YScS<sub>3</sub>(001) surface in #70 by ML-r2SCAN → surface energy per unit area 0.63 J m⁻²
MgZn<sub>2</sub>Ge<sub>3</sub> in #65 by ML-r2SCAN → estimated bandgap energy 0.00 eV
antiperovskite Er<sub>3</sub>AlC(211) surface by ML-RPBE → E<sub>ads</sub> of OH (RPBE) -2.31 eV
In(101)/ML GaTe contact by ML-r2SCAN+rVV10 → unrelaxed separation energy per unit area 0.34 J m⁻²
a-Ge<sub>9</sub>Sb<sub>29</sub>Se<sub>21</sub>S<sub>41</sub> (at.%) by ML-HSE06 (remark: a learned potential made the glass) → estimated electronic band gap ignoring tail states 2.37 eV
Zn<sub>3</sub>Cu(211) surface in #221 by ML-r2SCAN+rVV10 → electron work function 4.48 eV
Sc<sub>2</sub>HfN in #12 by ML-r2SCAN → Drude plasma energy ħΩ_p 2.34 eV
Pm-3m PdCu3(110) on Fm-3m HoN(100) by ML-r2SCAN+rVV10 with HSE06 band edges (remark: this method failed a lab check; 4f levels left out) → electron injection barrier -0.06 eV
Sr<sub>5</sub>N<sub>9</sub>Cl<sub>11</sub> in #28 by ML-r2SCAN → m<sub>h</sub> 11.8 m0
MgIn<sub>2</sub>Bi in #63 by ML-r2SCAN+rVV10 → bulk elastic modulus 41.8 GPa
CsInPo<sub>2</sub>(001) surface in #140 by ML-r2SCAN+rVV10 → ionization potential (IP) 3.49 eV
tetragonal Hg<sub>2</sub>GeSe<sub>4</sub>(001) with a cubic LuMg(111) overlayer by ML-r2SCAN+rVV10 (remark: this method failed a lab check) → interface separation energy 3.74 J m⁻²